# A fitted model's guesses for known or invented materials (not calculations)

At the ML-DFT-r2SCAN level, Pd3Y on amorphous HfO2 (remark: a learned potential made the glass; this method failed a lab check) shows an effective work function of the metal on the dielectric of 4.1 eV. According to ML-DFT-r2SCAN, Cs2U3O8(IO3)4 (P-1) has a conduction-band effective mass of 45 m0.